Machine-learning estimates, not calculations

{"formula": "LaAsTe(001) [Pnma] with a La4O4Se3(100) [Amm2] overlayer", "xc": "ML-r2SCAN+rVV10", "work of separation [J/m²]": 0.7}
{"formula": "P6/mmm YGa2(0001) on Pm-3m TiRu(110)", "xc": "ML-r2SCAN+rVV10", "work of separation [J/m²]": 3.3}
{"formula": "Rh(110) [Fm-3m] with a ThSe(100) [Fm-3m] overlayer", "xc": "ML-r2SCAN+rVV10", "work of separation [J/m²]": 3.6}
{"formula": "PtSn(10-10) [P6_3/mmc] with an YPt2(100) [Fd-3m] overlayer", "xc": "ML-r2SCAN+rVV10", "work of separation [J/m²]": 2.8}
{"formula": "Nb5Si3(110) [I4/mcm] with a Bi(01-12) [R-3m] overlayer", "xc": "ML-r2SCAN+rVV10", "work of separation [J/m²]": 2.5}
{"formula": "Ga2Se3(010) [Cc] with a Ba2TiO4(10-1) [P2_1/c] overlayer", "xc": "ML-r2SCAN+rVV10", "work of separation [J/m²]": 1.2}
{"formula": "Mo(110)/WB(112) interface", "xc": "ML-r2SCAN+rVV10", "remark": "this method has passed no lab check, and failed one on pairs that react", "work of separation [J/m²]": 5}
{"formula": "P63/mmc NiSb(10-11) on R-3m Bi2Se3(0001)", "xc": "ML-r2SCAN+rVV10", "remark": "this method failed a lab check: work of separation", "work of separation [J/m²]": 0.9}
{"formula": "CuPd(110) on MoB(112) (α-MoB structure)", "xc": "ML-r2SCAN+rVV10", "remark": "this method has passed no lab check, and failed one on pairs that react", "work of separation [J/m²]": 3.9}
{"formula": "CdSiAs2(101) [I-42d] with a Ba2ZnN2(110) [I4/mmm] overlayer", "xc": "ML-r2SCAN+rVV10", "work of separation [J/m²]": 0.7}
{"formula": "Be(0001) on ZnO(10−10) (wurtzite structure)", "xc": "ML-r2SCAN+rVV10", "remark": "this method failed a lab check: a work of adhesion's change between two substrates", "work of separation [J/m²]": 1.7}
{"formula": "CuAl(10-1) [C2/m] with a Pd2B(101) [Pnnm] overlayer", "xc": "ML-r2SCAN+rVV10", "work of separation [J/m²]": 3}
{"formula": "PbTe(110) [Fm-3m] with a Si(110) [Fd-3m] overlayer", "xc": "ML-r2SCAN+rVV10", "work of separation [J/m²]": 1.1}
{"formula": "Zr(0001) [P6_3/mmc] with a TaMoN(001) [P4/nmm] overlayer", "xc": "ML-r2SCAN+rVV10", "work of separation [J/m²]": 3.3}
{"formula": "P6222 TaGe2(10-10) on Pbcn W2C(010)", "xc": "ML-r2SCAN+rVV10", "work of separation [J/m²]": 4.2}
{"formula": "Zn(0001)/ZrSiO4(100) interface", "xc": "ML-r2SCAN+rVV10", "remark": "this method failed a lab check: a work of adhesion's change between two substrates", "work of separation [J/m²]": 0.6}
{"formula": "Pa-3 RuTe2(110) on Pn-3m SiC2N4(110)", "xc": "ML-r2SCAN+rVV10", "work of separation [J/m²]": 0.7}
{"formula": "Pd5B2(100) [C2/c] with a RhSi(111) [P2_13] overlayer", "xc": "ML-r2SCAN+rVV10", "work of separation [J/m²]": 3.3}
{"formula": "Cmc21 Ge2ON2(100) on P63/mmc MoSe2(0001)", "xc": "ML-r2SCAN+rVV10", "work of separation [J/m²]": 0.4}
{"formula": "MgCu2(111) [Fd-3m] with a NdSe(100) [Fm-3m] overlayer", "xc": "ML-r2SCAN+rVV10", "work of separation [J/m²]": 1.7}
{"formula": "Pm-3m YB6(111) on P4/mmm Ba2Nb5O9(001)", "xc": "ML-r2SCAN+rVV10", "work of separation [J/m²]": 1}
{"formula": "NaTmS2(10-14) [R-3m] with a K2MgH4(001) [I4/mmm] overlayer", "xc": "ML-r2SCAN+rVV10", "work of separation [J/m²]": 0.6}
{"formula": "Cu(111)/TiB(210) interface", "xc": "ML-r2SCAN+rVV10", "remark": "this method has passed no lab check, and failed one on pairs that react", "work of separation [J/m²]": 3.4}
{"formula": "PtIn2(110) [Fm-3m] with a Mg(0001) [P6_3/mmc] overlayer", "xc": "ML-r2SCAN+rVV10", "work of separation [J/m²]": 1.7}
{"formula": "Pnma Ru2Si(010) on P63/mcm Ti5Si3(10-10)", "xc": "ML-r2SCAN+rVV10", "work of separation [J/m²]": 5.1}
{"formula": "Co(0001)/Sn-terminated CaSnO3(010) interface", "xc": "ML-r2SCAN+rVV10", "remark": "this method failed a lab check: a work of adhesion's change between two substrates", "work of separation [J/m²]": 2}
{"formula": "ZnTiO3(0001) [R-3] with a KCl(100) [Fm-3m] overlayer", "xc": "ML-r2SCAN+rVV10", "work of separation [J/m²]": 0.7}
{"formula": "GaF3(10-14) [R-3c] with a ZnV2O6(001) [C2/m] overlayer", "xc": "ML-r2SCAN+rVV10", "work of separation [J/m²]": 0.8}
{"formula": "GeTe(100) [Fm-3m] with a TmAu(111) [Pm-3m] overlayer", "xc": "ML-r2SCAN+rVV10", "remark": "this method failed a lab check: work of separation", "work of separation [J/m²]": 2}
{"formula": "P63/mmc NbSe2(0001) on P4/nmm SrHCl(001)", "xc": "ML-r2SCAN+rVV10", "remark": "this method failed a lab check: work of separation", "work of separation [J/m²]": 0.2}
{"formula": "Pb2ZrTiO6(100) [I4mm] [perovskite (110)] with a ZnCN2(100) [I-42d] overlayer", "xc": "ML-r2SCAN+rVV10", "work of separation [J/m²]": 1}
{"formula": "SrRuO3(010) [Pnma] with a Cu(110) [Fm-3m] overlayer", "xc": "ML-r2SCAN+rVV10", "work of separation [J/m²]": 2.3}